Crystal	Symmetry	Method	Static dielectric constant
Rb₂BiSbO₄	I4/mmm	ML-r²SCANh	20.7
sodium nickel oxide (Na₂NiO₂)	Cmc2₁	ML-r²SCAN+U and HSE06	7.3